Estimated by a model fitted to DFT

Pm-3m LaAlO3(110) on P2/c ScTaO4(010); estimated r2SCAN+rVV10; interfacial work of separation 1.9 J/m²
NbGa3(001)/Mg(0001); estimated r2SCAN+rVV10; interfacial work of separation 2.2 J/m²